Learned estimates of DFT results for materials that may not exist

A pair of Cu_Ge and Ge_Cu antisite defects in LaCuGe in #194 (charge: 0) was studied in ML-r²SCAN, where its total energy change on exchanging the positions of two nearby atoms equals 0.97 eV.